Estimated by a model fitted to DFT

Pnma ThS2(001) on Fd-3m C(111) / ML-predicted r²SCAN+rVV10 / ideal work of separation: 2.52 J m⁻²
hexagonal Mg (0001)/cubic ZrIr₃ (100) stack / ML-predicted r²SCAN+rVV10 / ideal work of separation: 4.09 J m⁻²
cubic CdTe (110)/cubic RbF (100) stack / ML-predicted r²SCAN+rVV10 / ideal work of separation: 0.24 J m⁻²
antifluorite Mg₂Si (111)/PbFCl-type BaHBr (001) stack / ML-predicted r²SCAN+rVV10 / ideal work of separation: 0.22 J m⁻²
cubic Li₂Se (111)/rhombohedral YI₃ (0001) stack / ML-predicted r²SCAN+rVV10 / ideal work of separation: 0.23 J m⁻²
P4/nmm ZrS(001) on Im-3m Mo(110) / ML-predicted r²SCAN+rVV10 / ideal work of separation: 2.55 J m⁻²
P63/mmc VP(10-10) on Pm-3m ZrRh3(100) / ML-predicted r²SCAN+rVV10 / ideal work of separation: 4.3 J m⁻²
tetragonal Sr₄P₂O (001)/rhombohedral NaTmS₂ (101̄4) stack / ML-predicted r²SCAN+rVV10 / ideal work of separation: 0.86 J m⁻²
cubic LaTe (100)/cubic CsF (110) stack / ML-predicted r²SCAN+rVV10 (remark: this method failed a lab check: work of separation) / ideal work of separation: 0.66 J m⁻²
rhombohedral HgIn (011̄2)/bcc V (110) stack / ML-predicted r²SCAN+rVV10 / ideal work of separation: 2.79 J m⁻²
trigonal TiSe₂ (0001)/monoclinic Co₂Al₉ (011) stack / ML-predicted r²SCAN+rVV10 / ideal work of separation: 1.19 J m⁻²
hexagonal LiPd (101̄1)/TiO₂ (101) (P4₂/mnm) stack / ML-predicted r²SCAN+rVV10 (remark: this method failed a lab check: work of separation) / ideal work of separation: 1.89 J m⁻²